Estimated by a model fitted to DFT

Within ML-estimated HSE06, interstitial N immediately neighbouring the O vacancy in monoclinic HfO2 is found to have a charge-neutral pair binding energy of 3.41 eV.